Estimates, from a fitted model

For each compound: ML-estimated electrical resistivity [μΩ cm]; ML-estimated volume per atom [Å³]; ML-estimated thermal conductivity [W/(m K)]
PrSb12Rh4 is 248 24 2.99
Pm-3m PbMg3N is 166 17.1 7.1
Co0.95B0.05Sn is 71 16.4 8.9
Eu0.9Ca0.1 is 115 46 1.14
La7Rh2.55Fe0.45 is 263 29 0.64
La3Re3Pd11 is 54 17.6 15.3
Os3ErSi2 is 124 15.5 10.5
K0.41Al0.98Si1.59Ga0.014 is 95 21 6.5
La3Sn13Ir4 is 85 23 10.2
B6N is 43.8 7.1 66
NdGa2Au2 is 36.6 19.9 22.2
In5Mo2 is 84 21 3.32
Os2CsAs2 is 181 24 6.9
CuYSb is 53 22 4.59
Bi8Rh2Se is 173 28 3.94
Ca4N is 13.4 32 59